compound; space group; system; method; remark; result
Ra3YB9O18; P63/m, hexagonal; neutral Ra vacancy, Ra-rich chemical potentials; ML-r2SCAN meta-GGA; -; E_form 11.29 eV
actinium scandium indium sulfide (Ac2Sc2InS2); Pnnm, orthorhombic; -; ML-r2SCAN meta-GGA; -; shear elastic modulus 35.3 GPa
neptunium tantalum oxide (NpTaO4); P2/c, monoclinic; -; ML-r2SCAN meta-GGA; -; incompressibility 154 GPa
Sn5Ta3O12Br; P63/m, hexagonal; -; ML-HSE06 hybrid DFT; -; estimated Eg 3.42 eV
HfTi6CoGe5; Pmma; (100) surface; ML-r2SCAN meta-GGA; -; surface formation energy 1.84 J/m2
non-crystalline Zn0.18Ge0.47Se0.35; -; -; ML-r2SCAN+rVV10; a learned potential made the glass; ρ 5.00 g cm⁻³
amorphous N33Si27Co23Zr17; -; -; ML-r2SCAN meta-GGA; a learned potential made the glass; per-atom formation energy -0.77 eV per atom
non-crystalline SiGeBOxNy (Si:Ge:B = 64:22:14, O:N = 84:16); -; -; ML-r2SCAN with HSE06's shift; "a learned potential made the glass; this method failed a lab check"; estimated Tauc optical gap 5.08 eV